Predictions of a model fitted to DFT:

ML-DFT-r2SCAN gives Y₃Ti₃Rh₉Sn₂ in #189 a CIELAB lightness of 76.1.

ML-r²SCAN+U and HSE06 gives AgOsF₆ in #2 a sub-bandgap reflectance of 0.0590.

ML-DFT-r2SCAN gives Sr3HfZn8 in P3m1 a longitudinal sound velocity vL of 3.86 km/s.

ML-DFT-r2SCAN gives Zr₈Ge₇MoO₃₂ in #82 a maximum shear piezoelectric charge constant of 10.0 pC/N.

ML-r²SCAN + spin-orbit coupling gives RbCs4Cl5 in Immm a magnitude of the conduction-band spin splitting of 0.0 meV.

ML-DFT-r2SCAN predicts that Au4GeN10 in C2 (at 300 K) has a median τ of heat-carrying phonons of 12.1 ps.

ML-r²SCAN+rVV10 gives Er6CoTe2 in Amm2 a hydrostatic bulk modulus of 66 GPa.

ML-DFT-r2SCAN predicts that UBe₄ in #74 has a maximum local moment m_max of 1.89 μ_B.

ML-r²SCAN+rVV10 shifted to the HSE06 gap gives FrNaBe₂Cl₆ in #15 a direct absorption coefficient at 589 nm of 0.0 per μm.

ML-DFT-r2SCAN gives CaCoZnGa₂ in #123 an interband ε2 at 1 eV of 10.3.

ML-DFT-r2SCAN gives Ta4Ga2CN in P-3m1 an elastic modulus (E) of 289 GPa.

ML-r²SCAN+rVV10 gives C6H12N2S2 in P21/c a ∂Eg/∂p of -54 meV/GPa.